Machine-learning estimates, not calculations

Within ML-estimated r²SCAN+rVV10, P6$_3$/mmc Er(0001) on top of Pm$\bar{3}$m TiIr$_3$(111) is found to have a work of separation (WoS) of 4.36 J m⁻².